According to ML-r²SCAN+rVV10, Zr5Te6(10-10) on a NbP(101) substrate (remark: this method failed a lab check) has a work of separation of 2.06 J/m².
According to ML-r2SCAN, the (010) face of Ti4AlB4SbO17 (C2/m) has an ionization potential of 6.87 eV.
According to ML-r²SCAN+rVV10, the ZrTe2/1L-PtTe2 junction has a unrelaxed work of separation of 0.26 J/m².
According to ML-HSE06, ZnMoO4 (I41/amd) (remark: without LO-TO splitting) has a highest zone-center phonon of 994 cm-1.
At the ML-r²SCAN+rVV10 level, the (120) face of BAlP2 (Pna2_1) shows an ionization potential of 5.52 eV.
According to ML-r²SCAN+rVV10, Ti2C(111) on a SiO2(110) (I-42d) substrate (remark: this method failed a lab check) has a work of separation of 3.34 J/m².
At the ML-PBEsol level, BaFeNiAs2 (I-4m2) shows a resistivity at 300 K of 79 μΩ cm.
According to ML-r²SCAN+rVV10, AgMg(110) on YTaO4(−111) (M′-fergusonite structure) (remark: this method failed a lab check) has a work of separation of 0.86 J/m².
According to ML-G0W0 with spin-orbit coupling, Ag3AsLa4 (I-42m) has an estimated band gap of 0.31 eV.
According to ML-r²SCAN+rVV10, melt-quenched amorphous Ta17.9Si12.4O69.7 (remark: a learned potential made the glass) has a formation energy of -2.99 eV/atom.
At the ML-r²SCAN+rVV10 level, Rb8Y2Pu3Rh3S16 (P-1) shows an electron effective mass of 13.7 m_e.
According to ML-HSE06, Ca3Al3SbSi2O14 (P321) has an electronic permittivity of 2.87.
At the ML-r2SCAN level, Nb4VGe5 (I4mm) shows a shear modulus of 97 GPa.
At the ML-r2SCAN level, MgPtAg (C2/m) shows a shear modulus of 41.7 GPa.
At the ML-r2SCAN level, a neutral V_Sc center in Sc9In2Co2Ir (P4/mmm) (Sc-rich conditions) shows a formation energy of 1.26 eV.
According to ML-r2SCAN, a-FeBP (atomic ratio Fe:B:P = 80:12:8) (remark: a learned potential made the glass; the modulus is about 15% above a fully relaxed glass's) has a Young's modulus of 158 GPa.
At the ML-r²SCAN+rVV10 level, melt-quenched amorphous SiN0.176 (mass density 2.263 g cm⁻³) (remark: a learned potential made the glass) shows a formation energy of 0.01 eV/atom.
At the ML-r2SCAN level, IrPtBe4 (Pm) shows a formation energy of -0.62 eV/atom.
At the ML-r2SCAN level, the (10-14) face of Sr3SiN2 (R-3m) shows a surface energy of 0.57 J/m2.
According to ML-r²SCAN on a learned potential's paths, beryllium vacancy (V_Be) diffusion in Y3Be2B4 (P-3m1) (path: the easiest) has a migration barrier of 1.72 eV.
At the ML-r2SCAN level, the Sn impurity in Cu at T = 800 K shows a free energy of segregation to grain boundaries of -0.60 eV.
At the ML-r²SCAN+rVV10 with HSE06 band edges level, a N_P center in P (Cmce) (remark: further charges may be stable) shows a transition level above valence band (0/-1) of 0.42 eV.
According to ML-r²SCAN+rVV10, K16LiMgV8Mn6H48 (Fm-3m) has an estimated band gap of 0.00 eV.
At the ML-r2SCAN level, the (001) face of P2O5 (Pnma) shows an adsorption energy of NH3 by r2SCAN of -1.20 eV.
According to ML-HSE06, Ca on Y's site in Cs3Y(PO4)2 (P21) (remark: further charges may be stable) has a transition level above valence band (+1/0) of 0.36 eV.
According to ML-r²SCAN+rVV10, AlSb(110) on a hexagonal YSb(11-20) substrate (remark: this method failed a lab check) has a work of separation of 0.98 J/m².
According to ML-r²SCAN+rVV10, Pb(111) on BeO(11−20) (wurtzite structure) (remark: this method failed a lab check) has a work of separation of 0.33 J/m².
At the ML-r2SCAN level, PaNpO6 (I4/mmm) shows a hole mass of 1.39 m_e.
According to ML-r2SCAN, InReO5 (I-4) has a mean lattice thermal conductivity with one isotope of each element at 300 K by the Boltzmann equation in r2SCAN of 1.71 W/(m K).
At the ML-r2SCAN level, the (001) surface of KNbB2O6 (Pmn21) shows an ionization potential of 6.37 eV.
According to ML-r²SCAN+rVV10, CsK2TcBr8 (P2/m) has a formation energy of -1.24 eV/atom.
According to ML-r²SCAN+rVV10 with HSE06 band edges, monolayer ZrS3 on In(101) (remark: this method failed a lab check) has an electron barrier of 0.04 eV.